{"compound": "BaMoC8", "space_group": "F222, orthorhombic", "method": "ML-r2SCAN", "ratio of bulk to shear moduli (K/G)": 1.77}
{"compound": "Sn3TeO6", "space_group": "R3, rhombohedral", "method": "ML-r²SCAN+U", "ratio of bulk to shear moduli (K/G)": 2.22}
{"compound": "KCu3Ge2", "space_group": "C2/m, monoclinic", "method": "ML-r2SCAN", "ratio of bulk to shear moduli (K/G)": 2.00}
{"compound": "Y10In3Ga9Fe6Pd12", "space_group": "P4/mmm, tetragonal", "method": "ML-r2SCAN", "ratio of bulk to shear moduli (K/G)": 2.50}